# Surrogate-model predictions for possibly hypothetical materials (not first-principles results)

ML-DFT-r2SCAN gives the (110) surface plane of Ti₂NbAuC in P4/mmm a work function of 3.23 eV.

ML-DFT-r2SCAN predicts that the (103) surface plane of Mg₅In₂Sn in I4/mmm has a work function of 3.79 eV.